This document contains no calculations or measurements, only machine-learned estimates of what each named method would give. Some random noise has been added.

The surrogate r2SCAN segregation energy per dopant atom for an interstitial C atom in the interfacial region of Au (fcc)/Ge(111) (remark: an idealized interface) is -1.17 eV.
The value we adopt for the surrogate r2SCAN interfacial dopant segregation energy of interstitial Ni where amorphous Si0.6Ca0.4O1.16N0.29 meets SiGe(001) (remark: an idealized interface; a learned potential made the glass) is -0.5 eV.
For the segregation energy (final minus initial energy as the dopant leaves the semiconductor interior for the best interface site) for the Mg_Si substitutional defect located at the Si(001)/NiB (relaxed from COD 9008947) boundary (remark: an idealized interface), the surrogate r2SCAN value is -2.1 eV.
The surrogate r2SCAN number for the dopant segregation energy of the Er3Si5/Ge(110) interface with an interstitial Cl atom (remark: an idealized interface) is -5.2 eV.
Surrogate r2SCAN | substitutional S on the Si site where Mg2La (relaxed from COD 2206344) meets Si(111) (remark: an idealized interface) | dopant segregation energy (positive if the dopant prefers the semiconductor interior to every interface site) | -3.2 eV
